Surrogate-model predictions

We ran ML-r2SCAN on manganese interstitial migration in gallium antimonide (F$\bar{4}$3m) (zinc-blende, 1+ charge state) and found that its migration barrier is 0.39 eV.

When a nitrogen interstitial defect next to a carbon dopant on an oxygen site (N$_{i}$–C$_{O}$) in rutile germanium dioxide (P4$_{2}$/mnm) is calculated with estimated HSE06 (remark: shallow levels aren't counted), the transition level above valence band (+3/+1) is 1.95 eV.

We ran ML-estimated HSE06 on a calcium dopant on a hafnium site next to a calcium dopant on a hafnium site (Ca$_{Hf}$–Ca$_{Hf}$) in monoclinic hafnium oxide and found that its binding energy (positive if they attract) (Fermi level at mid-gap) is -0.78 eV.

We ran ML-predicted HSE06 on an yttrium dopant on a magnesium site next to a tin dopant on a magnesium site (Y$_{Mg}$–Sn$_{Mg}$) in rock-salt magnesium oxide (remark: shallow levels aren't counted) and found that its transition level above valence band (+1/0) is 5.87 eV.

When a hydrogen interstitial defect next to a hafnium dopant on a zirconium site (H$_{i}$–Hf$_{Zr}$) in zircon-type ZrSiO$_{4}$ is calculated with ML-estimated HSE06 (remark: shallow levels aren't counted), the transition level below conduction band (-1/-2) is 0.07 eV.

When an indium vacancy defect next to a tungsten dopant on an indium site (Vac$_{In}$–W$_{In}$) in zinc-blende indium phosphide is calculated with estimated HSE06, the binding energy (positive if they attract) (Fermi level at the valence band's top) is 0.65 eV.

We ran ML-estimated HSE06 on a nitrogen interstitial defect next to an yttrium dopant on a scandium site (N$_{i}$–Y$_{Sc}$) in cubic scandium oxide and found that its binding energy (positive if they attract) (Y_Sc(0) + N_i(-1) → Y_Sc–N_i(-1)) is 0.32 eV.

When a sodium interstitial defect next to a magnesium dopant on a carbon site (Na$_{i}$–Mg$_{C}$) in zinc-blende silicon carbide is calculated with ML-predicted HSE06 (remark: shallow levels aren't counted), the transition level above valence band (+1/0) is 0.91 eV.

We ran ML-predicted HSE06 on a selenium dopant on an oxygen site next to a scandium dopant on a hafnium site (Se$_{O}$–Sc$_{Hf}$) in zircon-type hafnium silicate and found that its binding energy (positive if they attract) (Sc_Hf(-1) + Se_O(+4) → Sc_Hf–Se_O(+3)) is 2.26 eV.

We ran ML-HSE06 on a niobium dopant on a silicon site next to a hafnium dopant on a silicon site (Nb$_{Si}$–Hf$_{Si}$) in disilicon dinitride oxide (Cmc2$_{1}$) (remark: shallow levels aren't counted) and found that its transition level above valence band (0/-1) is 4.18 eV.

We ran ML-HSE06 on a hydrogen interstitial defect next to a phosphorus dopant on an arsenic site (H$_{i}$–P$_{As}$) in CuAu-I ordered In$_{0.5}$Ga$_{0.5}$As (P$\bar{4}$m2) (ordered alloy phase) and found that its binding energy (positive if they attract) (between neutral defects) is 0.42 eV.

When C on O's site next to interstitial Cr in alpha-Al2O3 (R-3c) is calculated with surrogate HSE06, the binding energy (positive if they attract) (Fermi level at the valence band's top) is -4.35 eV.